Compound & Theory & Remark & Electron Schottky barrier [eV] \\
\hline
Zr₂InN(0001)/cubic CdS(110) & ML-r2SCAN+rVV10 with HSE06 band edges & this method failed a lab check & -0.1 \\
TaNi₂(001)/TiCoSb(110) & ML-r2SCAN+rVV10 with HSE06 band edges & this method failed a lab check & 0.6 \\
TiIr₃(110)/Te(101̄0), lattice match 2 & ML-r2SCAN+rVV10 with HSE06 band edges & this method failed a lab check & 0.3 \\
tetragonal MoO₂(001)/rhombohedral Al₂O₃(011̄2), lattice match 4 & ML-r2SCAN+rVV10 with HSE06 band edges & this method failed a lab check & 4.6 \\
Na(110)/Y₃TaO₇(010) & ML-r2SCAN+rVV10 with HSE06 band edges & this method failed a lab check & 0.6 \\
Pt(110)/AlSb(100) & ML-r2SCAN+rVV10 with HSE06 band edges & this method failed a lab check & 1.2 \\
ScAl₃(111)/CeO₂(111) & ML-r2SCAN+rVV10 with HSE06 band edges & this method failed a lab check & 0.8 \\
P-3m1 NiTe2(0001) on I4/mcm TlSe(100) & ML-r2SCAN+rVV10 with HSE06 band edges & this method failed a lab check & 0.0 \\
Pt(110)/LaP(100), lattice match 2 & ML-r2SCAN+rVV10 with HSE06 band edges & this method failed a lab check & -0.3 \\
Ni₃Sn₄(001)/FeGa₃(001) & ML-r2SCAN+rVV10 with HSE06 band edges & this method failed a lab check & 0.4 \\
ScSe(100)/GaAs(110) & ML-r2SCAN+rVV10 with HSE06 band edges & this method failed a lab check & 0.8 \\
HfSi(210)/zinc-blende BN(110) & ML-r2SCAN+rVV10 with HSE06 band edges & this method failed a lab check & 2.9 \\